# Machine-learning estimates

Within ML-HSE06 + spin-orbit coupling, the In₀.₁₈₇₅Ga₀.₈₁₂₅As₀.₆₈₇₅Sb₀.₃₁₂₅/AlAsSb (12.5% Sb) heterojunction on InP(001) is found to have a predicted first layer's gap of 0.6 eV.
the In₀.₀₆₂₅Ga₀.₉₃₇₅As₀.₉₃₇₅P₀.₀₆₂₅/In₀.₆₂₅Al₀.₃₇₅As₀.₁₈₇₅P₀.₈₁₂₅ heterojunction on InP(110) was studied in ML-HSE06 + spin-orbit coupling, where its predicted first layer's gap equals 0.53 eV.